amorphous Ge20Te48S32 by ML-r2SCAN+D3 (remark: a learned potential made the glass) -> formation energy -0.07 eV/atom
amorphous Se94Pt6 oxide by ML-r²SCAN (remark: a learned potential made the glass) -> formation energy -1.40 eV/atom
amorphous Al59Ta32Si9 oxide by ML-r²SCAN (remark: a learned potential made the glass) -> formation energy -3.04 eV/atom
amorphous As41Ge8Se46S5 by ML-r2SCAN+D3 (remark: a learned potential made the glass) -> formation energy -0.04 eV/atom
amorphous Sr46Si36Y18 oxide by ML-r²SCAN (remark: a learned potential made the glass) -> formation energy -3.29 eV/atom
amorphous silicon yttrium magnesium oxynitride (Y/(Si+Y+Mg) = 0.1, Mg/(Si+Y+Mg) = 0.08, N/(N+O) = 0.06) by ML-r²SCAN (remark: a learned potential made the glass) -> formation energy -2.85 eV/atom
amorphous Ge32As5S53Te10 by ML-r2SCAN+D3 (remark: a learned potential made the glass) -> formation energy -0.19 eV/atom
amorphous Ge₀.₅As₀.₂₇Se₀.₀₈S₀.₁₅ by ML-r2SCAN+D3 (remark: a learned potential made the glass) -> formation energy -0.02 eV/atom
amorphous Ta₀.₆₁Si₀.₃₉O₂.₃₀₅ by ML-r²SCAN (remark: a learned potential made the glass) -> formation energy -2.92 eV/atom
amorphous Ge23Si6Se71 by ML-r2SCAN+D3 (remark: a learned potential made the glass) -> formation energy -0.19 eV/atom
amorphous As22Ge13Ga17Se48 by ML-r2SCAN+D3 (remark: a learned potential made the glass) -> formation energy -0.26 eV/atom
amorphous Mg40Ti34Si26 oxide by ML-r²SCAN (remark: a learned potential made the glass) -> formation energy -2.99 eV/atom
amorphous As₀.₂₁Te₀.₁₁Se₀.₆₈ by ML-r2SCAN+D3 (remark: a learned potential made the glass) -> formation energy 0.04 eV/atom
amorphous Ge₀.₂₇Si₀.₀₄Se₀.₂₆S₀.₄₃ by ML-r2SCAN+D3 (remark: a learned potential made the glass) -> formation energy -0.26 eV/atom
amorphous La₀.₄₈Ta₀.₃₁Al₀.₂₁O₁.₈₁ by ML-r²SCAN (remark: a learned potential made the glass) -> formation energy -3.37 eV/atom
amorphous Te74Al19Sc7 oxide by ML-r²SCAN (remark: a learned potential made the glass) -> formation energy -1.84 eV/atom